# Surrogate-model predictions for materials that may not exist

Calculations on Li2In5 in P4/mbm with ML-DFT (r2SCAN) yield a bulk modulus K of 39.6 GPa.
Calculations on AgPd4Se8 in Cmcm with ML-DFT (r2SCAN) yield a bulk modulus K of 60 GPa.
With ML-r2SCAN+rVV10, we obtain for YIrGe in Pnma a bulk modulus K of 151 GPa.
Calculations on Al8Zn4Fe10PdRu5 in P4/mmm with ML-DFT (r2SCAN) yield a bulk modulus K of 160 GPa.
With ML-r2SCAN+U, we obtain for Al2V4Cr3MoO16 in P21/c a bulk modulus K of 227 GPa.
Calculations on CaVSeO6 in P-31c with ML-DFT (r2SCAN) yield a bulk modulus K of 119 GPa.
Calculations on Cr7NdNi8CAs7 in I-4m2 with ML-DFT (PBEsol) yield a bulk modulus K of 176 GPa.
Calculations on BaPtO3 in R3c with ML-DFT (r2SCAN) yield a bulk modulus K of 113 GPa.